Surrogate-model predictions for real and hypothetical materials (not simulated directly)

With ML-r2SCAN, we obtain for ordered Sr4.5Ca3.5AgAu (I-42m, tetragonal) a wavelength of the dip in R(λ) of 506 nm.